Estimates, from a fitted model

# ML-estimated Debye characteristic temperature [K]; ML-estimated volume per atom [Å³ per atom]; ML-estimated Young's modulus [GPa]; ML-estimated thermal conductivity λ [W/(cm K)]
Al1 Ni5 = 450 11.27 210 0.476
Cu2 O8 Si3 = 510 11.43 118 0.062
K0.75Na0.25Sn3P3 = 230 27.0 42.3 0.0146
EuFe2Ge2 = 290 17.74 118 0.068
Ce1 Mg1 Ni1 = 230 21.7 57 0.080
Ni6 P5 Se2 = 370 13.81 157 0.161
Ba2 Bi1 Cu4 O8 = 310 14.04 107 0.0220
LaHf = 170 29.8 61 0.122
La5 Ni4 = 160 24.4 36.2 0.0260
Hf1 N2 Sn1 = 340 14.47 180 0.069
Mg4 P6 Pd7 = 270 15.16 118 0.168
Ga2 Ni3 O2 = 350 11.28 147 0.157
HfMgZrNbV = 250 19.85 107 0.143
B1 Ga1 Mo1 = 560 11.91 325 0.273
Ta10Si6C = 400 15.07 326 0.165
Co1 O1 P1 Sr1 = 380 16.43 129 0.101
Al4 La3 Rh3 = 250 20.7 88 0.101
Ir0.58Rh0.09Cr0.27Se2 = 280 18.91 141 0.0335
Ba2 S4 Sn1 Zn1 = 240 26.3 61 0.0071
Ga2 In12 Rb3 Y2 = 180 28.5 49.0 0.174
Al3 Ce1 Sr1 = 300 24.8 86 0.104
Au2 Fe1 (#139) = 210 15.62 114 0.368
CsFe0.14Ru1.86As2 (#139) = 220 23.7 67 0.054
LaCu0.4Te1.99S0.01 (#57) = 210 29.9 68 0.0092